Calculated results with some random noise added

HfSiO4 (I41/amd), Ti-on-Hf substitution with a single La atom replacing Hf as its nearest neighbour by approximate HSE06 => position of the -2/-3 level above the VBM 6.8 eV
β-Ga2O3, complex of Cl on the O site and a Mg_Ga substitution by approximate HSE06 => ε(+1/0) above the valence band maximum 0.19 eV
HfO2 (Pca21), Ti_Hf-Zr_Hf complex by approximate HSE06 => +1/0 ionization level above the VBM 0.39 eV
alpha-Al2O3, C on the O site next to a Zn atom occupying an Al site by approximate HSE06 (remark: C_O–Zn_Al(+5) may not be converged; C_O–Zn_Al(+3) has rearranged away from the named sites; the host may rearrange around C_O–Zn_Al(+5)) => transition level above valence band (+5/+3) 1.69 eV
HfZrO4 (Pc), La substituting for Hf paired with Ta on the Hf site, an ordered alloy by approximate HSE06 (remark: the host may rearrange around La_Hf–Ta_Hf(+2)) => (+2/+1) level measured from the valence band maximum 0.27 eV
zircon-type ZrSiO4, complex of P in place of one Si atom and Y in place of one Zr atom by approximate HSE06 => +1/0 thermodynamic level (from VBM) -0.11 eV
zinc-blende BAs, H atom at an interstitial site by approximate HSE06 => ε(+1/0) above the valence band maximum 0.55 eV
cubic Sc2O3, nearest-neighbour configuration of Mg occupying one Sc site and N substituting for O by approximate HSE06 => 0/-1 charge-state transition energy above the VBM 2.05 eV
diamond, Mg replacing a C atom next to P substituting for C by approximate HSE06 => transition level above valence band (0/-1) 2.91 eV
wurtzite AlN, substitutional Li on the Al site paired with the Hf-on-Al substitution at nearest-neighbour distance by approximate HSE06 => 0/-1 level relative to the VBM 1.62 eV
monoclinic ZrO2 (P21/c), interstitial H atom immediately neighbouring substitutional La on the Zr site by approximate HSE06 => E(0/-2) − E_VBM 3.93 eV
A-type La2O3, Ge on La's site next to a vacancy of La by approximate HSE06 (remark: the host may rearrange around Ge_La–v_La(-4); Ge_La–v_La(-4) may not be converged; some electrons of Ge_La–v_La(-6) may be the host's own; Ge_La–v_La(-6) may not be converged; Ge_La–v_La can rearrange into a lower defect; the host may rearrange around Ge_La–v_La(-6)) => E(-4/-6) − E_VBM 4.62 eV